Output of a DFT surrogate for known or invented materials.

La$_{3}$CeY$_{3}$BiO$_{12}$ in Ccc2, O vacancy diffusion, ion charge: -2, path: the easiest | ML-HSE06 on a learned potential's paths | migration barrier: 0.72 eV
SrGa$_{2}$P$_{2}$ in P2$_{1}$/c, Va$_{\mathrm{P}}^{0}$ defect, phosphorus-rich environment | ML-r2SCAN+rVV10 | defect formation energy: 3.00 eV
Os dissolved in Ni at 500 K | ML-DFT (r2SCAN) | free energy of segregation to grain boundaries: -0.16 eV
crystalline ScN/Al$_{2}$O$_{3}$ gate stack | ML-DFT (r2SCAN) (remark: a learned potential made the glass) | unrelaxed work of separation: 1.75 J/m²
CeAl$_{42}$IrPb$_{35}$ in Ibam | ML-r2SCAN, quasi-harmonic to first order | mean linear thermal expansion at 300 K by r2SCAN: 13.9 10⁻⁶/K
Zr$_{3}$Zn$_{2}$Ga$_{3}$CuAs$_{3}$(0001) in R$\bar{3}$m | an ML model of the study of adsorption in HSE06 (starting from r2SCAN+rVV10's structures) | adsorption energy of CO by HSE06: -0.48 eV
HoHg(100)/PtS(101) | ML-r2SCAN+rVV10 with HSE06 band edges (remark: this method failed a lab check; 4f levels left out) | electron barrier: 0.64 eV
VH2 on CdZnTe2(001) | ML-r2SCAN with HSE06 band edges (remark: this method failed a lab check) | electron barrier: 0.56 eV
Al$_{0.6875}$In$_{0.3125}$As/In$_{0.4375}$Al$_{0.1875}$Ga$_{0.375}$As heterostructure on InP(001) | ML-HSE06 with spin–orbit coupling (remark: this method failed a lab check) | hole barrier from the first layer into the second: -0.21 eV
Y$_{2}$Ag$_{2}$Pb$_{2}$S$_{3}$O$_{3}$ in C2/m | ML-DFT (r2SCAN) (remark: without LO-TO splitting) | top optical phonon: 526 cm-1
Y2ZnAg3 in P-3m1 | ML-DFT (r2SCAN) | energy of formation: -0.26 eV/atom
LaHTe in P$\bar{6}$m2 | ML-r2SCAN+rVV10 | shear modulus: 45.9 GPa
Ti$_{3}$AsC in Pnma | ML-DFT (r2SCAN) | bulk modulus: 174 GPa
EuBe$_{3}$O$_{4}$(10$\bar{1}$2) in P$\bar{6}$2c | ML-DFT (r2SCAN) | surface energy: 1.18 J/m2
I4/mcm BaTe2(101) on P4/nmm BiOF(001) | ML-r2SCAN+rVV10 with HSE06 band edges | valence offset (film less substrate): 3.31 eV
RhPt$_{6}$Au in P4/mmm | ML-DFT (r2SCAN) | bulk modulus: 248 GPa